Estimated by a model fitted to DFT

* baddeleyite-type HfO₂, La substitutional on Hf paired with an Ag substitutional on Hf (La_Hf–Ag_Hf): ML-HSE06 complex binding energy for (Ag_Hf-La_Hf)²⁻ formed from Ag_Hf⁻ + La_Hf⁻ (positive = bound) 0.59 eV
* 3C-SiC in F-43m, Ga on Si's site next to P on C's site: ML-HSE06 complex binding energy for neutral defects (positive = bound) 2.56 eV
* 2H-AlN, Zn substitutional on Al paired with a P substitutional on N (Zn_Al–P_N): ML-estimated HSE06 (remark: shallow levels aren't counted) charge-state transition level (0/+) referenced to the VBM 1.29 eV
* wurtzite GaN, interstitial K paired with a Hf substitutional on Ga (Kᵢ–Hf_Ga): surrogate HSE06 complex binding energy for (Hf_Ga-Kᵢ)²⁺ formed from Hf_Ga⁺ + Kᵢ⁺ (positive = bound) -0.35 eV